These notes report only estimates from a machine-learned model of what the named methods would give, not calculations or measurements. Some random noise has been added.

Entry for the 1NN complex of the C adatom with a single vanadium adatom in monolayer MoS2: ML-HSE06 pair stabilization energy (energy saved by combining two neutral defects into a neutral complex) = 3.51 eV.
For substitutional Ga on the Si site at the boundary between SiGe(110) and a film of IrSi (remark: an idealized interface), we find the ML-r2SCAN bulk-to-interface segregation energy to be -0.5 eV.
Estimated defect binding energy (pair and separate parts all uncharged, positive means bound) for a complex of a vacant Ge site and W occupying one Ge site at nearest-neighbour separation in SiGe (F-43m) (ML-HSE06): 1.95 eV.
ML-HSE06 pair dissociation energy (energy needed to split the neutral pair into isolated neutral defects) for the first-neighbour pair formed by O on the As sublattice and a vacancy left by a missing In atom in In0.5Ga0.5As, with In and Ga in alternate (001) planes (the real alloy is mostly random): 1.2 eV.
[ML-HSE06] The pair stabilization energy (energy saved by combining two neutral defects into a neutral complex) for the Re_Si substitutional defect in the first coordination shell of an interstitial Fe atom in SiGe, ordered as zinc blende (the real alloy is random) is 2.12 eV.
According to ML-r2SCAN, the interface segregation energy for substitutional C at the Pt2Sn3 (relaxed from COD 1522860)/Si(001) interface (remark: an idealized interface) equals -0.7 eV.
[ML-HSE06] The binding energy (neutral pair relative to its separate neutral parts, positive if bound) for a pair of adjacent defects in SiGe, ordered as zinc blende (the real alloy is random) comprising the F interstitial and one Fe atom in an interstitial position is about 0.5 eV.
Result for substitutional Se on the Si site at the interface between amorphous In0.8Nb0.2O1.7 and Si(001) (remark: an idealized interface; a learned potential made the glass), ML-r2SCAN level, interface segregation energy (lowest-energy interface site minus semiconductor bulk site): -1.5 eV.
The table lists the ML-r2SCAN+rVV10 relaxed separation work (lower of the values for leaving the impurity on the film or on the substrate) for V(110) on rhombohedral perovskite-type LaAlO3(11-20) with O at a coverage of 2/3 ML where the two meet (remark: this method failed a lab check: a work of adhesion's change between two substrates) as about 2.07 J/m².
The ML-HSE06 result for the association energy (energy released on pairing, with all species neutral) of an interstitial B atom directly beside Co at an interstitial site in zinc-blende CdTe is about 3.1 eV.
ML-HSE06 | the nearest-neighbour pair of the Si-on-B substitution and one Bi atom in place of a host N atom in bulk hexagonal BN | neutral binding energy (referenced to the two isolated neutral defects, positive if pairing is favoured) | 0.9 eV
